# Output of a DFT surrogate for materials that may not exist (not first-principles results)

[ML-r2SCAN meta-GGA] NbZrBSi₂ (space group C2/m): total density of states (TDOS) at E_F = 0.201 per eV per atom
[ML-r2SCAN meta-GGA] Zr5Ir4Ti (space group P4/mmm): total density of states (TDOS) at E_F = 0.72 per eV per atom